Compound & Functional & Remark & Result \\
\hline
a-Al$_{37.8}$Pb$_{8.9}$O$_{28.8}$N$_{24.5}$ & ML-r2SCAN+rVV10 & a learned potential made the glass & density 4.43 g/cm³ \\
NbC(100) (Fm$\bar{3}$m)/Sb$_2$Te$_3$(0001) (R$\bar{3}$m) & ML-r2SCAN+rVV10 with HSE06 band edges & this method failed a lab check & electron barrier -0.39 eV \\